Neural-network predictions for possibly hypothetical materials (not simulated directly):

Calculations on Mg<sub>8</sub>Zn<sub>7</sub>Sb<sub>4</sub>O<sub>25</sub> (No. 3) with ML-r²SCAN yield an estimated band gap of 2.66 eV.
With ML-r²SCAN, we obtain for BaNa<sub>2</sub>O<sub>2</sub> (No. 164) an estimated band gap of 3.43 eV.
Calculations on Sr<sub>5</sub>CaMg<sub>6</sub> (No. 71) with ML-r²SCAN yield an estimated band gap of 0.00 eV.
Calculations on BaZnMn<sub>4</sub>O<sub>8</sub> (No. 1) with ML-r2SCAN+U yield an estimated band gap of 1.32 eV.
With ML-r²SCAN, we obtain for ZrRhGa<sub>5</sub> (No. 123) an estimated band gap of 0.00 eV.
Calculations on LiSc<sub>2</sub>IrPt<sub>2</sub> (No. 123) with ML-r²SCAN yield an estimated band gap of 0.00 eV.
With ML-r²SCAN, we obtain for Se<sub>4</sub>Sb (No. 148) an estimated band gap of 0.00 eV.
Calculations on Hf<sub>2</sub>IrPd<sub>3</sub> (No. 99) with ML-r²SCAN yield an estimated band gap of 0.00 eV.
With ML-r²SCAN, we obtain for Cu2HfI6 (C2/m) an estimated band gap of 1.50 eV.
Calculations on Ba2MgAl (I4mm) with ML-r²SCAN yield an estimated band gap of 0.00 eV.
With ML-r²SCAN, we obtain for MnScI (No. 216) an estimated band gap of 0.00 eV.
Calculations on Sc<sub>18</sub>V<sub>3</sub>As<sub>3</sub>C<sub>10</sub> (No. 2) with ML-r²SCAN yield an estimated band gap of 0.00 eV.
With ML-r2SCAN+rVV10, we obtain for CaHfTl<sub>2</sub>Se<sub>4</sub> (No. 190) an estimated band gap of 0.64 eV.
Calculations on Ca<sub>2</sub>Pt<sub>2</sub>GaGe<sub>3</sub> (No. 8) with ML-r²SCAN yield an estimated band gap of 0.00 eV.
Calculations on La<sub>3</sub>CoGe<sub>3</sub> (No. 166) with ML-r²SCAN yield an estimated band gap of 0.00 eV.
With ML-r2SCAN+D4, we obtain for La3NO3 (Pnma) an estimated band gap of 1.64 eV.
With ML-r²SCAN, we obtain for BaVSbTe<sub>6</sub> (No. 2) an estimated band gap of 0.07 eV.
With ML-r²SCAN, we obtain for BaLaON (Pca21) an estimated band gap of 1.48 eV.
Calculations on Sc<sub>4</sub>Sb<sub>2</sub>N (No. 139) with ML-r²SCAN yield an estimated band gap of 0.00 eV.
With ML-r²SCAN, we obtain for HfTiV<sub>2</sub>Ge<sub>2</sub> (No. 107) an estimated band gap of 0.00 eV.
With ML-r²SCAN, we obtain for YSc<sub>2</sub>MgPt<sub>2</sub> (No. 164) an estimated band gap of 0.00 eV.
Calculations on CsK<sub>2</sub>In<sub>3</sub>O<sub>6</sub> (No. 164) with ML-r²SCAN yield an estimated band gap of 2.60 eV.
Calculations on HfSnW<sub>2</sub>N<sub>6</sub> (No. 146) with ML-r2SCAN+rVV10 yield an estimated band gap of 0.05 eV.
With ML-vdW-DF3-opt2, we obtain for ZnSb<sub>4</sub>Se<sub>7</sub> (No. 164) an estimated band gap of 0.00 eV.